Estimates from a network trained on simulations for possibly hypothetical materials.

formula  space group  system  functional  remark  result
rubidium praseodymium telluride RbPrTe2  P31m  -  ML-HSE  4f levels left out  predicted band gap 1.93 eV
Cu1 O8 Pd1 Re1 Tc2  R-3  -  ML-HSE  -  formation energy -1.16 eV per atom
Ca2PdAl7 intermetallic  I41md  -  ML-r²SCAN  -  shear modulus 36.9 GPa
Sr4InGa  P-1  -  ML-r²SCAN  -  formation energy -0.36 eV per atom
VPd2 on ZnS(110)  -  -  ML-r2SCAN with HSE06 band edges  this method failed a lab check  electron barrier 1.40 eV
a-SiO2/a-HfO2 (oxide layer: 75% Ta + 25% C)  -  -  ML-r²SCAN  a learned potential made the glass; this method failed a lab check; the HfO2 is largely crystalline  threshold shift -0.316 V
lanthanum bismuth indium oxide La2BiInO7  Pna21  -  ML-r²SCAN  -  hole mass 4.7 m_e
junction between β-Al0.5In0.25Ga1.25O3 and β-Al1.25In0.25Ga0.5O3, strained to β-Al0.5Ga1.5O3 (001)  -  -  an ML model of a dielectric-dependent hybrid+SOC  this method failed a lab check  electron barrier from the first layer into the second 0.48 eV
two-layer Ta3SiTe6 slab  -  -  ML-r2SCAN+rVV10  this method failed a lab check  work of separation 0.362 J/m²
lanthanum bismuth sulfide La3BiS3  P213  -  ML-r2SCAN+rVV10  -  bulk modulus 62 GPa
a-Si–Mg–Sc–O (18.8 at.% Si, 11.2 at.% Mg, 8.5 at.% Sc and 61.5 at.% O)  -  -  ML-HSE  a learned potential made the glass  predicted gap with tail states 5.57 eV
cesium potassium platinum selenide CsKPtSe2  Imm2  -  ML-r2SCAN+rVV10  -  electron effective mass 0.79 electron masses
Be1 Mg2 O1 Se4 Zn2  P-1  temperature: 300  ML-r²SCAN  -  mean lattice thermal conductivity with one isotope of each element at 300 K by the Boltzmann equation in r2SCAN 6.7 W/(m K)
Cs3 O5 Ta1  Cm  -  ML-r²SCAN  -  hole mass 11.6 m_e
cadmium platinum vanadium oxide Cd7PtV16O48  P-1  -  ML-r²SCAN  -  shear modulus 29.4 GPa
Cl12 O2 Rb14 S1 Se1  Cmc21  -  ML-r2SCAN+rVV10  -  hole mass 25.6 m_e
PdPt2Au intermetallic  P4/nmm  -  ML-r²SCAN  -  bulk modulus 216 GPa
Hg2ZnAl3  P63/mmc  -  ML-r²SCAN  -  plasma frequency 7.44 eV
HfZrRh2Sb2  R3m  -  ML-r²SCAN  -  electronic permittivity 14.8
a-Y–Mg–O–N (24.6 at.% Y, 23.6 at.% Mg, 34.2 at.% O and 17.6 at.% N)  -  -  ML-r²SCAN  a learned potential made the glass  formation energy -2.37 eV/atom
ordered Rb0.75Na0.25CoS2  C2/m  -  ML-r2SCAN+rVV10  -  electron effective mass 1.87 electron masses
neodymium tin germanide Nd2SnGe2  C2/m  -  ML-r²SCAN  -  plasma frequency 2.36 eV
fcc zinc  -  dilute Ag dopant  ML-r²SCAN  -  heat of solution from its element 0.24 eV
a-Sn–Ge–In–O (18.5 at.% Sn, 13.8 at.% Ge, 1.3 at.% In and 66.4 at.% O)  -  -  ML-r²SCAN  a learned potential made the glass  static dielectric constant 12.0